Approximate values: calculated results with some random noise added.

[approximate r2SCAN (Ansatz, unrelaxed)] The segregation energy from the bulk for Se for Si in plane 2 (site 1, with 4 Si as neighbours) at a contact of amorphous Ti0.50Si0.50 on Si, sample 19 is about -1.48 eV.
Applied to Sn substituting for Si in plane 3 (site 1, 4 Si neighbors) at the a-Ti₀.₅₀Si₀.₅₀/Si interface, sample 7, approximate HSE06+SOC gives the segregation energy from the bulk as about 0.1 eV.
Applied to Se substituting for Si in plane 3 (site 3, 4 Si neighbors) at the a-Co₀.₅₀Si₀.₅₀/Si interface, sample 2, approximate r2SCAN (VASP, relaxed) gives the segregation energy from the bulk as about -0.7 eV.
The segregation energy from the bulk that approximate HSE06+SOC assigns to the Si/amorphous Hf₀.₅₀Si₀.₅₀ interface (sample 3) with In in place of Si at site 2 of layer 2 (neighboring atoms: 1 Hf and 4 Si) is -1.59 eV.
Approximate HSE06+SOC | As for Si in plane 2 (site 1, with 1 Ti and 4 Si as neighbours) at a contact of amorphous Ti0.50Si0.50 on Si, sample 7 | segregation energy from the bulk | about -0.30 eV
